Neural-network predictions for materials that may not exist (not simulated directly)

We ran ML-r2SCAN+rVV10 on amorphous Ge$_{40}$As$_{12}$Te$_{40}$S$_{8}$ (remark: a learned potential made the glass) and found that its formation energy per atom is 0.04 eV per atom.